Sc3Bi/amorphous Al2O3 / ML-DFT (r2SCAN) (remark: a learned potential made the glass; this method failed a lab check) / WF_eff: 3.4 eV
Ti3Pb7O20 in Cmmm / ML-hybrid DFT (HSE06) / clamped-ion dielectric permittivity ε(∞): 5.7
MnSb on 4H-SiC(0001) / ML-DFT (r2SCAN) / interfacial energy: 2.6 J/m^2
MoRh3/O-terminated diamond(001) Schottky contact / ML-DFT (r2SCAN) / interfacial energy: -0.3 J/m^2
Cu3NbS4(110) [P-43m] with a CaCl2(010) [Pnnm] overlayer, fit 3 / ML-r²SCAN+rVV10 with HSE06 band edges / valence band lineup (film measured from the substrate): -2.5 eV
Fe2P3ClO10 in P2_12_12_1, (001) facet / ML-DFT (r2SCAN) / adsorption energy of CH3 calculated with the r²SCAN functional: 0.4 eV
Fm-3m Rh2P(111) on I4/mcm Pt3Ge(101) / ML-r²SCAN+rVV10 (remark: this method failed a lab check) / work of separation (WoS): 3.0 J/m^2
amorphous Y2O3-ZrO2 (molar ratio 53.8:46.2) / ML-DFT (r2SCAN) (remark: a learned potential made the glass) / low-frequency dielectric constant: 20
Y2InGa8 in P4/mmm, (113) facet / ML-DFT (r2SCAN) / surface energy σ: 0.7 J/m^2
RhPSe in P213, As on Se's site / ML-DD-RSH-CAM (remark: further charges may be stable) / (0/+) defect level above the top of the valence band: 0.1 eV
Mo3Ag on amorphous ZrO2 / ML-DFT (r2SCAN) (remark: a learned potential made the glass) / unrelaxed work of separation: 1.5 J/m^2
Ca2NiO4 in I4/mmm / ML-DFT (r2SCAN) (remark: without LO-TO splitting) / ω_max(Γ): 612 cm^-1
Cu2Fe3V(AsO4)6 in P1 / ML-r²SCAN+U / bulk modulus K: 110 GPa
La2NiIr in I4 / ML-DFT (r2SCAN) / formation enthalpy: -0.5 eV/atom
Ga4GeS4 in I-4 / ML-r²SCAN+rVV10 / bulk modulus K: 51 GPa
MoSi2N4 monolayer in contact with IrO2(110) / ML-r²SCAN+rVV10 with HSE06 band edges (remark: this method failed a lab check) / n-type barrier height: 1.6 eV
Ba2GeN in P21/c, neutral N vacancy, N-rich / ML-DFT (r2SCAN) / defect formation enthalpy ΔHf: 0.9 eV
BiNb2S4 in Pmc2_1 / ML-hybrid DFT (HSE06) / estimated bandgap: 0.0 eV
SiO2/HfO2 (amorphous, oxide dipole layer with Lu/Sc = 75/25) / ML-DFT (r2SCAN) (remark: a learned potential made the glass; this method failed a lab check; the HfO2 is largely crystalline) / ΔVT: -0.22 V
RhSn/Si(110) Schottky contact, with Te segregated at the interface / ML-r²SCAN with HSE06 band edges (remark: this method failed a lab check) / n-type barrier height: 0.4 eV
TlAlS2 in I4/mcm / ML-r²SCAN+rVV10 / estimated bandgap: 1.1 eV
ordered Ca0.25Sr0.75Se in P4/mmm, (111) facet, from the bulk band edges / ML-hybrid DFT (HSE06) / ionisation energy: 5.1 eV
CuSiO3 in C2/c / ML-r²SCAN+U (remark: without LO-TO splitting) / ω_max(Γ): 1092 cm^-1
BeZn2S3 in Imm2 / ML-r²SCAN+rVV10 / average LTC at 300 K excluding isotope scattering, from r2SCAN Boltzmann transport calculations: 23 W/(m·K)